Estimated by a model fitted to DFT

Task: estimate the ML-predicted r2SCAN+rVV10 result for SrPd5(10-10) grown on BeAl2O4(100) (remark: this method failed a lab check: work of separation).
Answer: work of separation per unit area 2.18 J/m²

Task: estimate the ML-predicted r2SCAN+rVV10 result for LaN(100) grown on Cu3NbS4(100).
Answer: work of separation per unit area 1.33 J/m²

Q: What does ML-predicted r2SCAN+rVV10 give for Ba2SnO4(001) grown on Ge(110)?
A: The work of separation per unit area is 0.63 J/m².

Q: What does ML-predicted r2SCAN+rVV10 give for Na2PtO2(001) grown on NaF(100)?
A: The work of separation per unit area is 0.52 J/m².